Estimates from a network trained on simulations for real and hypothetical materials (not calculations)

ScCeSi3 (Cmcm), (001) surface plane
functional: ML-DFT (r2SCAN)
surface formation energy: 1.11 J/m^2